Machine-learning estimates, not calculations

According to surrogate DFT-HSE06, the vacancy-Si pair (VGa–SiGa) in wurtzite gallium(III) nitride (P6<sub>3</sub>mc) has a pairing energy (positive means attraction) for Si<sub>Ga</sub><sup>+1</sup> + V<sub>Ga</sub><sup>-1</sup> -> (Si<sub>Ga</sub>–V<sub>Ga</sub>)<sup>0</sup> of 0.89 eV.
According to ML-estimated DFT-HSE06, the Cu-Re pair (Cu<sub>i</sub>–Re<sub>W</sub>) in tungstenite (tungsten disulphide) (P6<sub>3</sub>/mmc) has a pairing energy (positive means attraction) for Re<sub>W</sub><sup>0</sup> + Cu<sub>i</sub><sup>+1</sup> -> (Re<sub>W</sub>–Cu<sub>i</sub>)<sup>+1</sup> of 0.13 eV.
At the surrogate DFT-HSE06 level, the vacancy-Ta pair (VSi–TaSi) in 4H-carborundum shows a pairing energy (positive means attraction) for E<sub>F</sub> = E<sub>v</sub> + E<sub>g</sub>/2 of 1.2 eV.
At the surrogate DFT-HSE06 level, the Cl-B pair (Cl<sub>i</sub>–B<sub>Si</sub>) in diamond cubic elemental silicon shows a pairing energy (positive means attraction) for B<sub>Si</sub><sup>-1</sup> + Cl<sub>i</sub><sup>+1</sup> -> (B<sub>Si</sub>–Cl<sub>i</sub>)<sup>0</sup> of 0.77 eV.
At the surrogate DFT-HSE06 level, the In-Hf pair (InLa–HfLa) in rhombohedral lanthanum aluminum oxide (R-3c) shows a pairing energy (positive means attraction) for Hf<sub>La</sub><sup>+1</sup> + In<sub>La</sub><sup>0</sup> -> (Hf<sub>La</sub>–In<sub>La</sub>)<sup>+1</sup> of 0.13 eV.
At the ML-estimated DFT-HSE06 level, the Na-Al pair (NaHf–AlHf) in baddeleyite-type hafnium dioxide shows a pairing energy (positive means attraction) for E<sub>F</sub> = E<sub>v</sub> + E<sub>g</sub>/2 of -0.1 eV.
At the ML-predicted DFT-HSE06 level, the Ta-B pair (TaB–BN) in h-boron nitride (P6<sub>3</sub>/mmc) shows a pairing energy (positive means attraction) for B<sub>N</sub><sup>0</sup> + Ta<sub>B</sub><sup>+1</sup> -> (B<sub>N</sub>–Ta<sub>B</sub>)<sup>+1</sup> of 3.06 eV.
According to ML-predicted DFT-HSE06, the Ta-Ni pair (TaSn–NiSn) in rutile stannic oxide has a pairing energy (positive means attraction) for Ni<sub>Sn</sub><sup>0</sup> + Ta<sub>Sn</sub><sup>+1</sup> -> (Ni<sub>Sn</sub>–Ta<sub>Sn</sub>)<sup>+1</sup> of 0.21 eV.
At the ML-DFT-HSE06 level, La on Zr's site next to interstitial Co in monoclinic ZrO2 (P21/c) shows a pairing energy (positive means attraction) for La<sub>Zr</sub><sup>-1</sup> + Co<sub>i</sub><sup>+2</sup> -> (La<sub>Zr</sub>–Co<sub>i</sub>)<sup>+1</sup> of 0.64 eV.
At the estimated DFT-HSE06 level, the Mn-Li pair (Mn<sub>i</sub>–Li<sub>i</sub>) in zinc blende gallium(III) phosphide (F-43m) shows a pairing energy (positive means attraction) for Li<sub>i</sub><sup>+1</sup> + Mn<sub>i</sub><sup>+1</sup> -> (Li<sub>i</sub>–Mn<sub>i</sub>)<sup>+2</sup> of -0.09 eV.
At the ML-DFT-HSE06 level, the vacancy-In pair (VO–InMg) in B1 magnesia shows a pairing energy (positive means attraction) for In<sub>Mg</sub><sup>+1</sup> + V<sub>O</sub><sup>0</sup> -> (In<sub>Mg</sub>–V<sub>O</sub>)<sup>+1</sup> of 1.09 eV.
At the ML-estimated DFT-HSE06 level, the Zn-As pair (ZnAl–AsN) in wurtzite aluminium nitride shows a pairing energy (positive means attraction) for neutral defects of 1.63 eV.